Neural-network predictions for materials that may not exist:

Zr2Rh5Pt (space group Pbam) was studied in ML-DFT (r2SCAN), where its plasma energy equals 5.09 eV. Within ML-r²SCAN+rVV10, Li(100) on a MoO3(100) substrate (remark: this method failed a lab check) is found to have a W_sep of 3.83 J m-2. SrMg2N2(0001) on a rhombohedral Al2O3(0001) substrate was studied in ML-r²SCAN+rVV10 (remark: this method failed a lab check), where its W_sep equals 2.25 J m-2. Within ML-r²SCAN+rVV10, tetragonal HfO2(001) on a TiN(100) substrate (remark: this method failed a lab check) is found to have a W_sep of 1.50 J m-2. P4/nmm Bi2OS2(001) on Imm2 SrSi6N8(010) was studied in ML-r²SCAN+rVV10 with HSE06 band edges, where its valence band discontinuity ΔE_v (positive if higher in the film) equals 0.58 eV. Within ML-r²SCAN with HSE06's shift, amorphous Cu46Si32Al22 oxide (remark: a learned potential made the glass; this method failed a lab check) is found to have an estimated Tauc gap energy E_T of 4.13 eV. LiBa2O3 (space group I-4m2) was studied in ML-DFT (r2SCAN), where its G equals 28.8 GPa. MgScBO4 (space group P21/m) was studied in ML-r²SCAN+rVV10, where its K_0 equals 173 GPa. Ca3AlCr2Si3 (space group R-3m) was studied in ML-DFT (r2SCAN), where its estimated band-gap energy equals 0.00 eV. Within ML-DFT (r2SCAN), Pb and Co on each other's sites in Co3PbC (space group Pm-3m) (charge: 0) is found to have a total energy change on exchanging the positions of two nearby atoms of 4.18 eV. Within ML-DFT (r2SCAN), Ca9Ni2IrPd6 (space group Cmmm) is found to have a ΔE_f of -0.47 eV atom⁻¹. Within ML-r²SCAN+rVV10, amorphous Al0.46Si0.23B0.19Ba0.12Ox (remark: a learned potential made the glass) is found to have a mass per unit volume of 2.99 g/cm³. the a-SiO2/a-HfO2 heterostructure with a ternary oxide interlayer of 75 cation% La and 25 cation% Ba was studied in ML-DFT (r2SCAN) (remark: a learned potential made the glass; this method failed a lab check; the HfO2 is largely crystalline), where its ΔV_T equals -0.889 V. Within ML-hybrid DFT (HSE06), Ce(WO3)2 (space group P-1) is found to have an estimated band-gap energy of 0.87 eV. Within ML-DFT (r2SCAN), a neutral As vacancy in Cs3Ag3As2 (space group R-3m) (As-rich) is found to have a defect formation energy of 2.89 eV. ordered NdI1.5Br1.5 (space group P63/m) was studied in ML-r²SCAN and r²SCAN+rVV10, where its total (electronic + ionic) dielectric constant equals 9.8. Within ML-r²SCAN with HSE06 band edges, V2H deposited on CdTe(001) (remark: this method failed a lab check) is found to have an n-type SBH of 0.35 eV. Zn8RhNi2 (space group C2/m) was studied in ML-DFT (r2SCAN), where its ΔE_f equals -0.19 eV atom⁻¹. Within ML-DFT (r2SCAN), ScGa deposited on SiGe(001) is found to have a γ_int of -0.06 J m-2. K3Ce2US6 (space group C2/m) was studied in ML-hybrid DFT (HSE06), where its estimated band-gap energy equals 1.14 eV. The (011) surface plane of InGe3N3 (space group Cmcm) was studied in ML-DFT (r2SCAN), where its E_ads(H) from r2SCAN equals -0.59 eV. AlGaAs2(100) [zincblende (110)] with a ferroelectric orthorhombic ZrO2(110) overlayer was studied in ML-r²SCAN+rVV10 with HSE06 band edges, where its valence band discontinuity ΔE_v (positive if higher in the film) equals -3.81 eV. The (101) surface plane of Cu3Ag (space group C2/c) was studied in ML-DFT (r2SCAN), where its specific surface energy equals 1.30 J m-2. SnAl7O16 (space group P1) was studied in ML-DFT (r2SCAN), where its ΔE_f equals -2.57 eV atom⁻¹. Within ML-DFT (r2SCAN), PtGe2 on Si(111) is found to have a γ_int of 0.36 J m-2. Within ML-DFT (PBEsol), Sr2Pr4Re4Mo2C9 (space group Cmm2) is found to have a ΔE_f of -0.20 eV atom⁻¹. amorphous In0.38Hf0.32Ca0.3Ox was studied in ML-DFT (r2SCAN) (remark: a learned potential made the glass), where its static dielectric constant equals 16.1. Ti2Ni2GaBi (space group I-42d) (temperature: 300) was studied in ML-r²SCAN+D4, where its isotopically pure average lattice thermal conductivity at 300 K (r2SCAN, BTE) equals 10.4 W/m·K. Within ML-DFT (r2SCAN), the (10-10) surface plane of MgSi4C4O (space group P3m1) is found to have an ionisation energy of 4.67 eV. The (001) surface plane of Cu2ZnF8 (space group P21/c) (from the bulk band edges) was studied in ML-hybrid DFT (HSE06), where its ionisation energy equals 11.01 eV. amorphous Sb95Sr5 oxide was studied in ML-DFT (r2SCAN) (remark: a learned potential made the glass), where its estimated electronic band gap taking tail states into account equals 2.37 eV. Ca2SrMgSi2O8 (space group P-3m1) was studied in ML-DFT (r2SCAN), where its r2SCAN high-frequency relative permittivity equals 3.01.